Values estimated by a neural network (not simulated directly):

ML-r2SCAN meta-GGA gives Cu4Ga8Sc3Si4Y3 (space group Pmm2) a G-modulus of 64 GPa. ML-HSE06 with spin–orbit coupling predicts that the Zn0.5Cd0.5S0.8125Te0.1875/Si heterojunction on AlAs(110) (remark: this method failed a lab check) has a valence-band offset (Zn0.5Cd0.5S0.8125Te0.1875 minus Si) of -0.81 eV. ML-r2SCAN meta-GGA gives Hf-B-O-N glass (cation ratio Hf:B = 91:9, N/(N+O) = 0.43) (remark: a learned potential made the glass) a zero-frequency dielectric constant of 23.0. ML-r²SCAN+rVV10 predicts that the (001) surface of Li6SbN (space group Cmme) has an ionization potential (IP) of 2.92 eV. ML-r²SCAN+rVV10 with HSE06 band edges predicts that V(110) on Na2O(111) (antifluorite structure) has an n-SBH of 2.32 eV. ML-HSE06 with spin–orbit coupling gives the In0.5625Ga0.4375As0.5Sb0.5/GaSb heterojunction on In0.5625Al0.4375As(001) (remark: this method failed a lab check) a valence-band offset (In0.5625Ga0.4375As0.5Sb0.5 minus GaSb) of -0.26 eV. ML-HSE06 hybrid DFT gives AsKLi2S4 (space group Pna21) an electronic part of the relative permittivity (εel) of 3.80. ML-r2SCAN meta-GGA predicts that amorphous Co39Ni32B11P18 (remark: a learned potential made the glass) has a formation energy of -0.17 eV per atom. ML-r²SCAN+rVV10 with HSE06 band edges predicts that a PbTiO3(100) [P4mm]/SrWO4(001) [I41/a] stack has a valence-band offset (PbTiO3 minus SrWO4) of 2.53 eV. ML-r2SCAN meta-GGA gives HfMoO5 (space group C2/c) a G-modulus of 30.1 GPa. ML-r2SCAN meta-GGA predicts that the (110) face of PdRh2Sn (space group Fm-3m) has an electron work function of 4.73 eV. ML-r2SCAN meta-GGA predicts that LuZrOx glass (Lu:Zr = 64:36) (remark: a learned potential made the glass) has a zero-frequency dielectric constant of 18.2. ML-r2SCAN meta-GGA gives Ga4O5 (space group C2/c) a static dielectric constant κ of 11.2. ML-r2SCAN meta-GGA predicts that La3Y2As3Rh4 (space group R-3m) has a bulk modulus of 98 GPa. ML-r²SCAN+rVV10 with HSE06 band edges gives Be(0001) deposited on lithium niobate-structured LiTaO3(10−10) an n-SBH of 1.23 eV. ML-r2SCAN meta-GGA predicts that the (010) surface of SbZr7O16 (space group Immm) has an ionization potential (IP) of 5.64 eV. ML-r²SCAN+rVV10 gives BrI2Tl (space group P1) a G-modulus of 4.43 GPa. ML-r²SCAN+rVV10 gives Ba3TiS5(001) [I4/mcm]/BaSnO3(110) [Pm-3m], fit 3 (remark: this method failed a lab check) a work of separation of 1.28 J/m2. ML-r²SCAN+rVV10 gives Hf-Al-O-N glass (cation ratio Hf:Al = 75:25, N/(N+O) = 0.6) (remark: a learned potential made the glass) a density (d) of 8.82 g/cc. ML-r2SCAN meta-GGA predicts that Ca4GaPt3 (space group Pmm2) has a plasma energy of 3.45 eV. ML-r2SCAN meta-GGA predicts that a-Al2O3 with a largely disordered CrZr overlayer, interfacial oxygen 4.5 nm⁻² (remark: a learned potential made the glass; this method failed a lab check) has an EWF of 3.53 eV. ML-r2SCAN meta-GGA predicts that a neutral Se vacancy (V_{Se}) in AuSb2Se (space group C2/m) (Se-rich) has an E_form of 1.03 eV. ML-HSE06+D3 gives Be4HgTe4 (space group R3m) a predicted energy gap of 1.26 eV. ML-r²SCAN+rVV10 predicts that the (021) face of C2EuOSn2 (space group Pm) has an electron work function of 3.60 eV.